Calculated results with some random noise added

crystal	space group	system	theory	remark	result
gallia	No. 12	migration of the Au interstitial, β-phase, q = +1	approximate HSE06	-	E_mig along [0 1 0] 0.27 eV
monoclinic HfO2	P21/c	F on O's site next to a vacancy of Hf	approximate HSE06	the host may rearrange around F_O–v_Hf(+2); a lower state of F_O–v_Hf(+2) may be missing; v_Hf(+1) can rearrange into a lower defect; the host may rearrange around v_Hf(+1); a lower state of v_Hf(+1) may be missing	binding energy of the complex (positive means attraction) for F_O^{+} + V_Hf^{+} -> (F_O–V_Hf)^{2+} 0.22 eV
bixbyite indium sesquioxide	-	Hf_In-F_O complex	approximate HSE06	-	binding energy of the complex (positive means attraction) for neutral defects -0.13 eV
sinoite (disilicon dinitride oxide)	-	C_N-C_N complex	approximate HSE06	-	(0/2+) defect level above the top of the valence band 0.62 eV
carborundum	No. 216	Si-vacancy-assisted migration of Si-site As, 3C, q = +1	approximate r2SCAN	In r2SCAN the search met a form with two or more host atoms on other elements' sites, 2.7 eV under the path's top; The program warned of excitonic_instability at the lowest form or on the highest hop, so an electronic state may not be the lowest; At the highest saddle the closed shell isn't the lowest electronic state; If the spin changes on the way, to 2 unpaired electrons, the barrier in r2SCAN could be as low as 5.59 eV; If the spin changes on the way, to 2 unpaired electrons, the barrier in HSE06 could be as low as 6.25 eV	3D migration energy barrier Em 6.38 eV
baddeleyite (zirconium oxide)	-	N_O-Ge_Zr complex	approximate HSE06	-	binding energy of the complex (positive means attraction) for Ge_Zr^{0} + N_O^{+} -> (Ge_Zr–N_O)^{+} 1.32 eV
CaF2	Fm-3m	Sc migration by the vacancy mechanism, fluorite-type, on Ca's site, paired with a vacancy of Ca, charge -1	approximate HSE06	-	3D migration energy barrier Em 1.89 eV
rutile stannic oxide	-	V_O-Ga_Sn complex	approximate HSE06	-	binding energy of the complex (positive means attraction) for Ga_Sn^{-} + V_O^{2+} -> (Ga_Sn–V_O)^{+} 1.4 eV
hexagonal gallium(III) nitride	-	Mg_Ga-As_N complex	approximate HSE06	As_N–Mg_Ga can rearrange into a lower defect	binding energy of the complex (positive means attraction) for neutral defects 0.71 eV
beta-trisilicon tetranitride	No. 176	O_i-V_Si complex	approximate HSE06	v_Si–O_i(0) can rearrange into a lower defect; v_Si–O_i can rearrange into a lower defect; v_Si can rearrange into a lower defect	binding energy of the complex (positive means attraction) for neutral defects 2.81 eV
corundum (aluminium oxide)	-	Mg_Al-La_Al complex	approximate HSE06	-	binding energy of the complex (positive means attraction) for La_Al^{0} + Mg_Al^{-} -> (La_Al–Mg_Al)^{-} 0 eV
C	Fd-3m	As on C's site next to interstitial C	approximate HSE06	-	(+/2+) defect level above the top of the valence band -0.16 eV
α-germanium	-	S_Ge-In_Ge complex	approximate HSE06	-	binding energy of the complex (positive means attraction) for In_Ge^{-} + S_Ge^{+} -> (In_Ge–S_Ge)^{0} 1.18 eV
hafnon (hafnium orthosilicate)	-	H_i-V_O complex	approximate HSE06	-	binding energy of the complex (positive means attraction) for V_O^{0} + H_i^{-} -> (V_O–H_i)^{-} 0.78 eV
ordered Si0.5Ge0.5	No. 216	migration of the Mn interstitial, ordered zinc-blende, q = 0, unpaired electrons: 3	approximate r2SCAN	-	3D migration energy barrier Em 0.88 eV
quartz (silicon dioxide)	No. 154	V_O-C_Si complex	approximate HSE06	some electrons of C_Si–v_O(-3) may be the host's own; C_Si–v_O(-3) may not be converged; some electrons of C_Si(-2) may be the host's own; the host may rearrange around C_Si(-2)	binding energy of the complex (positive means attraction) for C_Si^{2-} + V_O^{-} -> (C_Si–V_O)^{3-} 1.29 eV
lanthanum aluminum oxide	No. 167	migration of the As interstitial, rhombohedral, q = -1	approximate r2SCAN	r2SCAN's barrier changed by -0.35 eV from the smaller supercell to the larger, so it may not be converged in the cell's size	3D migration energy barrier Em 0.72 eV
zinc-blende AlAs	F-43m	O on As's site next to Si on Al's site	approximate HSE06	-	binding energy of the complex (positive means attraction) for neutral defects 2.03 eV
boron nitride	No. 194	N-vacancy-assisted migration of N-site C, hexagonal, q = 0	approximate HSE06	-	3D migration energy barrier Em 5.88 eV
2H-tungsten disulphide	-	point defect Ti_W	approximate HSE06	-	(-/0) defect level above the top of the valence band 0.3 eV
ordered Hf0.5Zr0.5O2	No. 7	Ti_Hf-C_O complex, an ordered alloy	approximate HSE06	the host may rearrange around C_O–Ti_Hf(+6); C_O–Ti_Hf(+6) may not be converged; the host may rearrange around C_O–Ti_Hf(+4)	(4+/6+) defect level above the top of the valence band 2.63 eV
2H-tungsten(IV) selenide	-	P_Se-Cl_Se complex	approximate HSE06	-	binding energy of the complex (positive means attraction) for Cl_Se^{+} + P_Se^{-} -> (Cl_Se–P_Se)^{0} 0.59 eV
InGaAs2	P-4m2	O migration by the interstitial mechanism, ordered zinc-blende, charge 0	approximate HSE06	-	ΔEm for migration in the (0 0 1) plane 1.08 eV
elemental silicon-I	-	H_i-Sb_Si complex	approximate HSE06	-	binding energy of the complex (positive means attraction) for Sb_Si^{+} + H_i^{-} -> (Sb_Si–H_i)^{0} 1.03 eV